Rough figures, taken from calculations and perturbed at random

monoclinic HfO2 (space group P21/c), In on Hf's site next to Lu on Hf's site by approximate HSE (remark: the host may rearrange around In_Hf–Lu_Hf(0)) → complex binding energy (neutral defects, isolated defects minus complex) 1.12 eV